Predictions of a model fitted to DFT for possibly hypothetical materials (not first-principles results)

Formula; Symmetry; Theory; Compression modulus [GPa]
ScTa4Cu21Ag; Fm-3m; ML-r²SCAN; 169